Estimates, from a fitted model

# ML-estimated thermal conductivity [W/(m K)]; ML-estimated atomic volume Ω [Å³]
I3N: 1.1 37
KNd(TeO4)2: 2.4 14.5
HgAs: 1.4 24
Cr₂V₃Te₂: 4.4 16.8
Mg6Zr5O16: 6.3 11.1
Bi₀.₃₈Sb₁.₆₂S₃ (Pnma): 0.9 24
N₀.₉₇O₀.₀₃ (P6₃/mmc): 1.7 18.9
Si₃NiN₄: 21 10.1